Estimates from a network trained on simulations for materials that may not exist (not calculations).

We ran ML-r2SCAN+rVV10 with HSE06 band edges on orthorhombic As2O5(100)/cuprite Cu2O(110), lattice match 2 and found that its valence band discontinuity ΔEv (positive if higher in As2O5) is -2.76 eV.
When K4CeSnRh4S12 (No. 162) is calculated with ML-r2SCAN meta-GGA, the effective mass of holes is 3.6 mₑ.
We ran ML-r2SCAN with HSE06 band edges on CdSe(0001) with a PdCu overlayer (remark: this method failed a lab check) and found that its electron injection barrier is 0.02 eV.
When a neutral magnesium vacancy in corundum-type Mg4Nb2O9 (Mg-rich) is calculated with ML-r2SCAN meta-GGA, the formation energy E_f is 9.23 eV.
We ran ML-r2SCAN meta-GGA on BiAs3O9 (No. 9) and found that its effective mass of holes is 4.6 mₑ.
When NiGe12S16P3 (No. 1) is calculated with ML-r2SCAN meta-GGA, the electronic contribution to the dielectric constant is 8.8.
When a (1 0 0) slab of Hg2ZnS3 (No. 36) (from the bulk band edges) is calculated with ML-r2SCAN+rVV10, the ionization potential (IP) is 5.86 eV.
When a (1 0 0) slab of Sc2Sb (No. 129) is calculated with ML-r2SCAN meta-GGA, the surface energy is 1.16 J/m^2.
When cubic CdSe(110)/cubic RuSi(110) is calculated with ML-r2SCAN+rVV10 with HSE06 band edges, the valence band discontinuity ΔEv (positive if higher in CdSe) is -1.31 eV.
We ran ML-r2SCAN meta-GGA on a (1 0 0) slab of NaCoPtO4 (No. 59) and found that its surface energy is 0.96 J/m^2.
When 4H-SiC(000-1) with a TiCo2Ga overlayer is calculated with ML-r2SCAN meta-GGA, the interface energy E_int is 2.16 J/m^2.
We ran ML-r2SCAN+rVV10 with HSE06 band edges on a selenium vacancy in Cs2BaTiSe5 (No. 19) (remark: further charges may be stable) and found that its charge-state transition level (0/-) referenced to the VBM is 1.73 eV.
We ran ML-HSE06 hybrid DFT on LaTmTe3 (No. 62) (remark: 4f levels left out) and found that its estimated band gap is 0.68 eV.
When a stack of two BiSe2 monolayers is calculated with ML-r2SCAN+rVV10 (remark: this method failed a lab check), the work of separation is 0.338 J/m^2.
We ran an ML model of a learned potential on amorphous Ge0.2Te0.14Se0.66 and found that its density is 4.25 g cm⁻³.
We ran ML-r2SCAN meta-GGA on amorphous Ta54Si28La18 oxynitride with 40% N (remark: a learned potential made the glass) and found that its estimated band gap (tail states included) is 2.62 eV.
We ran ML-HSE06 hybrid DFT on YGa3O6 (No. 33) and found that its estimated band gap is 4.71 eV.
When Ca on Ba's site in Ba3SrGa2Sb2O12 (Pn-3m) is calculated with an ML model of the study of a defect (r2SCAN, against HSE06's band edges, with one trapped carrier's self-interaction removed) (remark: further charges may be stable), the defect formation enthalpy at mid-gap EF under the growth conditions most favourable to the defect is 0.42 eV.
When a crystalline BeC/a-Al2O3 gate stack, interfacial oxygen 4.5 nm⁻² is calculated with ML-r2SCAN meta-GGA (remark: a learned potential made the glass), the work of adhesion Wad for rigid separation is 2.95 J/m^2.
We ran ML-r2SCAN meta-GGA on a neutral aluminum vacancy in AlPb (No. 221) (Al-rich) and found that its formation energy E_f is -0.44 eV.
When a (0001) slab of AlB2-type CaB2 is calculated with ML-r2SCAN+rVV10, the work function Φ is 2.81 eV.
We ran ML-r2SCAN meta-GGA on BaSr2Y6O12 (No. 174) and found that its direction-averaged phonon thermal conductivity of the isotopically pure crystal at 300 K from the Boltzmann transport equation with r2SCAN is 3.21 W/(m·K).
We ran ML-r2SCAN meta-GGA on a (0 1 5) slab of BaSrCuGa (No. 38) and found that its surface energy is 0.49 J/m^2.
We ran ML-HSE06 hybrid DFT on CdFeO4 (P21/c) and found that its electronic contribution to the dielectric constant is 4.84.
We ran ML-r2SCAN meta-GGA on K2AgSbO4 (No. 123) and found that its optical dielectric constant calculated with r2SCAN is 4.00.
When Rb2Ag6TeSe3 (No. 14) is calculated with ML-r2SCAN meta-GGA, the optical dielectric constant calculated with r2SCAN is 7.94.
We ran ML-GGA-PBEsol on LiMgIn6 (Fm-3m) and found that its estimated band gap is 0.00 eV.
We ran ML-r2SCAN+rVV10 on orthorhombic TiGe2(010)/cubic CrN(100) (remark: this method failed a lab check) and found that its work of separation is 1.44 J/m^2.
We ran ML-DD-RSH-CAM on a nitrogen vacancy in BaMn2N2 (No. 11) (remark: further charges may be stable) and found that its charge-state transition level (+/0) referenced to the VBM is 1.30 eV.
We ran ML-r2SCAN+rVV10 with HSE06 band edges on the Sb(0001)/AlN(10−10) (wurtzite type) interface and found that its electron injection barrier is 3.17 eV.
We ran ML-HSE06 hybrid DFT on Sr2IrSe4 (No. 142) and found that its estimated band gap is 0.00 eV.
We ran ML-r2SCAN meta-GGA on CaFe3B2 (No. 191) and found that its estimated band gap is 0.00 eV.